The (1 1 1) surface plane of Pt2Ti6O in Fm-3m, #225 was studied in ML-r2SCAN, where its work function equals 4.18 eV. Within ML-r2SCAN, the (0001) surface of UPu6O12 in R-3 is found to have a work function of 3.10 eV. The (112) surface of Pd3Ga in P4/mbm was studied in ML-r2SCAN, where its work function equals 4.73 eV. Within ML-r2SCAN, the (1 0 1) surface plane of Nb5Si4 in P41212, #92 is found to have a work function of 4.48 eV. Within ML-r2SCAN, the (0 1 0) surface plane of Pd6PaLi in Pc, #7 is found to have a work function of 4.22 eV. The (112) surface of La5Ni2Sn in I4/mcm was studied in ML-r2SCAN+rVV10, where its work function equals 2.73 eV. The (11-22) surface plane of Ti5Al4CaN10 in P3m1, #156 was studied in ML-LDA, where its work function equals 3.46 eV. Within ML-r2SCAN+rVV10, the (1 0 0) surface plane of YLaBa2Se4 in P2/m, #10 is found to have a work function of 2.16 eV.